Task: estimate the ML model of a dielectric-dependent hybrid+SOC result for the interface of Pb0.5Ba0.5HfO3 with strontium zirconate, strained to Sr0.5Pb0.5Hf0.75Sn0.25O3 (001) (remark: this method failed a lab check).
Answer: hole barrier from the first layer into the second 0.89 eV